# Predictions of a model fitted to DFT for possibly hypothetical materials

Calculations on Tl2UTe3 (space group C2/m) with ML-r2SCAN+rVV10 shifted to the HSE06 gap yield a refractive index at 589 nm of 3.7.